| Formula | Symmetry | Case | Functional | Remark | Result |
|---|---|---|---|---|---|
| Mg2ZnO3 | Cmc21 | Al on Mg's site, in the growth that favours it most | ML-r²SCAN with HSE06 band edges | further charges may be stable | formation energy with Fermi level in mid gap -0.96 eV |
| Y3Ag3Bi4 | I-43d | Mg on Y's site, in the growth that favours it most | ML-r²SCAN+rVV10 with HSE06 band edges | further charges may be stable | formation energy with Fermi level in mid gap 0.73 eV |
| B2CaO6Sn | R-3 | vanadium dopant on a Sn site, in the growth that favours it most | ML-r²SCAN with HSE06 band edges | further charges may be stable | formation energy with Fermi level in mid gap 0.66 eV |
| Sr2InNbO6 | P21/c | Ho on In's site, in the growth that favours it most | ML-r²SCAN with HSE06 band edges | further charges may be stable | formation energy with Fermi level in mid gap 0.14 eV |
| MgBe2S3 | Cc | P on S's site, in the growth that favours it most | ML-r²SCAN with HSE06 band edges | further charges may be stable | formation energy with Fermi level in mid gap 1.16 eV |
| MgSc2O4 | Fd-3m | interstitial Sc, in the growth that favours it most | ML-r²SCAN with HSE06 band edges | further charges may be stable | formation energy with Fermi level in mid gap -2.03 eV |
| Ga2SrTe4 | I422 | H_i, in the growth that favours it most | ML-r²SCAN+rVV10 with HSE06 band edges | further charges may be stable | formation energy with Fermi level in mid gap 1.52 eV |
| PbSnTe2 | P4/mmm | H_i | an ML model of the study of a defect (r²SCAN+rVV10, against HSE06's band edges) | further charges may be stable | defect's formation energy in mid-gap, under the growth that favours it 1.61 eV |